Rough figures, taken from calculations and perturbed at random

Q: What does approximate DFT-HSE06 give for Sc on Hf's site next to Sn on Hf's site in monoclinic HfO2 [P21/c]?
A: The binding energy (positive if they attract) (Fermi level at the conduction band's bottom) is -0.41 eV.